Neural-network predictions for materials that may not exist.

ML-r2SCAN+rVV10 gives amorphous Au38Sb37Ga17Al8 oxide (remark: a learned potential made the glass) a ΔE_form of -1.5 eV per atom.

ML-r2SCAN+rVV10 gives amorphous Si56N31Ge13 oxide (remark: a learned potential made the glass) a ΔE_form of -2.4 eV per atom.

ML-r2SCAN+rVV10 gives a-Ge16S32Sb24Te28 (remark: a learned potential made the glass) a ΔE_form of -0.1 eV per atom.

ML-r2SCAN+rVV10 predicts that a-Ga0.63Sn0.19In0.18O1.595 (remark: a learned potential made the glass) has a ΔE_form of -1.9 eV per atom.

ML-r2SCAN+rVV10 predicts that amorphous Al58Si42 oxynitride with 31% N (remark: a learned potential made the glass) has a ΔE_form of -2.5 eV per atom.

ML-r2SCAN+rVV10 gives melt-quenched amorphous Al0.84Li0.16Ox (remark: a learned potential made the glass) a ΔE_form of -3.1 eV per atom.

ML-r2SCAN+rVV10 predicts that amorphous Si95H5 at 2.354 g/cm³ (remark: a learned potential made the glass) has a ΔE_form of 0.3 eV per atom.

ML-r2SCAN+rVV10 gives a-Al2O3-Y2O3-Ta2O5 (30 mol% Y2O3 and 26 mol% Ta2O5, balance Al2O3) (remark: a learned potential made the glass) a ΔE_form of -3.4 eV per atom.

ML-r2SCAN+rVV10 predicts that a-Sn0.75In0.17Ga0.08O1.875 (remark: a learned potential made the glass) has a ΔE_form of -1.8 eV per atom.

ML-r2SCAN+rVV10 gives a-Ga10Ge2Se7Te81 (remark: a learned potential made the glass) a ΔE_form of 0.0 eV per atom.

ML-r2SCAN+rVV10 gives a-Ge28P41Se31 (remark: a learned potential made the glass) a ΔE_form of 0.0 eV per atom.

ML-r2SCAN+rVV10 gives a-Pb0.58Sr0.42O (remark: a learned potential made the glass) a ΔE_form of -1.9 eV per atom.